Machine-learning estimates, not calculations

InP, (Cu_i–Na_i) defect complex by ML-HSE06 -> pair binding energy (p-type limit, EF = Ev, positive if bound) -0.19 eV
sinoite (Si2N2O), (N_O–Vac_Si) defect complex by surrogate HSE06 -> pair binding energy ((N_O–Vac_Si)⁻² formed from N_O⁻¹ + Vac_Si⁻¹, positive if bound) 1.31 eV
3C-SiC (F-43m), (Be_Si–Sb_C) defect complex by ML-HSE06 -> pair binding energy ((Be_Si–Sb_C)⁺¹ formed from Be_Si⁰ + Sb_C⁺¹, positive if bound) 2.07 eV
GaSb, (Cl_Sb–Y_Ga) defect complex by estimated HSE06 -> pair binding energy ((Cl_Sb–Y_Ga)⁰ formed from Cl_Sb⁰ + Y_Ga⁰, positive if bound) 0.77 eV